Estimated by a model fitted to DFT

Task: estimate the ML-estimated r2SCAN+rVV10 result for R32 Ni3S2(10-11) on Fd-3m Si(111) (remark: this method failed a lab check: work of separation).
Answer: interfacial work of separation 1.86 J/m²

Q: What does ML-estimated r2SCAN+rVV10 give for Ni(111) on MoO2(010) (tugarinovite structure) (remark: this method has passed no lab check, and failed one on pairs that react)?
A: The interfacial work of separation is 1.85 J/m².

Task: estimate the ML-estimated r2SCAN+rVV10 result for I4/mcm Mo2B(001) on P63/mmc AlTi4N3(0001).
Answer: interfacial work of separation 5.32 J/m²

Q: What does ML-estimated r2SCAN+rVV10 give for a BaSe (100) (Fm3̄m)/MgSc₂S₄ (100) (Fd3̄m) junction?
A: The interfacial work of separation is 0.42 J/m².